Crystal & Symmetry & Case & Theory & Remark & Result \\
\hline
LiAuF4 (lithium tetrafluoroaurate) & C2/c, No. 15 & Cl incorporated on the F sublattice & ML-r²SCAN with HSE06 band edges & further charges may be stable & ε(+/0) − E_v 0.92 eV \\
Cu2BeSnTe4 & I-4, No. 82 & neutral Te vacancy, Te-rich & ML-hybrid DFT (HSE06) & - & E_form 1.99 eV \\
ScRhCuSi2 & I-4m2 & - & ML-DFT (r2SCAN) & - & plasma energy 4.69 eV \\
Ta3W & Fm-3m & - & ML-DFT (r2SCAN) & - & bulk resistivity at room temperature 9.6 uOhm cm \\
Ni3Ge3V4O16 & R32, No. 155 & - & ML-r²SCAN+U & - & bulk modulus K 156 GPa \\
amorphous La80Sr20 oxide & - & - & ML-r²SCAN+rVV10 & a learned potential made the glass & Young's modulus 68 GPa \\
In0.6875Ga0.3125As/In0.5Al0.1875Ga0.3125P heterojunction, coherently strained to (001)-oriented AlAs0.625P0.375 & - & - & ML-HSE06 with spin–orbit coupling & this method failed a lab check & conduction band offset ΔE_c (positive if lower in In0.6875Ga0.3125As) 0.76 eV \\
film of YTe on AlP(001) & - & - & ML-r²SCAN with HSE06 band edges & this method failed a lab check & n-type Schottky barrier 0.49 eV \\